Neural-network predictions for materials that may not exist

[ML-r²SCAN+rVV10] TiGeSe4 in P63, no. 173, (11-20) slab: IP = 5.68 eV
[ML-DFT-r2SCAN] Li8AsPSe in C2, (10-1) surface: IP = 3.50 eV
[ML-DFT-r2SCAN] BaBiTe3 in P21/c, no. 14, (0 1 0) slab: IP = 4.76 eV
[ML-r²SCAN+D4] MgScGaS4 in Pnma, no. 62, (0 0 1) slab: IP = 6.55 eV
[ML-DFT-r2SCAN] NdLu3Th4O14 in R-3m, (11-20) surface (remark: 4f levels left out): IP = 5.12 eV
[ML-DFT-r2SCAN] SrMo4Re2Se8 in P-1, no. 2, (1 1 2) slab: IP = 4.96 eV
[ML-r²SCAN+rVV10] TlSbBr4 in P2/c, no. 13, (0 1 1) slab: IP = 6.46 eV
[ML-DFT-r2SCAN] YScZn10Te11Se3 in P3m1, no. 156, (11-20) slab: IP = 5.24 eV
[ML-r²SCAN+rVV10] LiZn2LaS4 in Pmn21, (110) surface: IP = 6.01 eV
[ML-DFT-r2SCAN] Si2O3F2 in R-3m, no. 166, (01-12) slab: IP = 9.04 eV
[ML-r²SCAN+rVV10] PbZrSi2Se6 in P312, no. 149, (10-10) slab: IP = 5.68 eV
[ML-DFT-r2SCAN] Os4In4Ge3 in P-4c2, no. 116, (0 0 1) slab: IP = 4.50 eV
[ML-DFT-r2SCAN] MgCd2Se3 in Imm2, no. 44, (0 1 0) slab: IP = 6.31 eV
[ML-DFT-r2SCAN] BeTa2SiO8 in I-4m2, (100) surface: IP = 7.78 eV
[ML-r²SCAN+U+rVV10] ThCoNiSe2O10 in P-1, no. 2, (1 1 0) slab: IP = 7.07 eV
[ML-DFT-r2SCAN] CaBe7O8 in P3m1, no. 156, (10-13) slab: IP = 5.57 eV
[ML-DFT-r2SCAN] BaSrNpCu2S5 in C2/m, no. 12, (1 0 -1) slab: IP = 4.52 eV
[ML-r²SCAN+rVV10] RbAgGeS3 in C2/m, no. 12, (0 1 0) slab: IP = 5.12 eV
[ML-DFT-r2SCAN] LiMgN (lithium magnesium nitride) in F-43m, no. 216, (1 1 0) slab: IP = 3.74 eV
[ML-r²SCAN+rVV10] Tl3B3S10 in P-1, no. 2, (0 1 0) slab: IP = 5.22 eV
[ML-r²SCAN+rVV10] CsIO3 (caesium iodate) in R3m, no. 160, (11-20) slab: IP = 6.36 eV
[ML-r²SCAN+rVV10] LuFSe in Pnma, no. 62, (1 2 1) slab: IP = 5.83 eV
[ML-r²SCAN+rVV10] Na2Zn7Sn2As8 in Pmmn, no. 59, (0 1 1) slab: IP = 4.28 eV
[ML-r²SCAN+rVV10] K2P in R-3m, no. 166, (0001) slab: IP = 1.55 eV